Machine-learning estimates, not calculations

| Formula | Method | Work of separation [J/m^2] |
|---|---|---|
| SiO2 (100) [I-42d] deposited on orthorhombic CdP2 (100) | surrogate r2SCAN+rVV10 | 1.3 |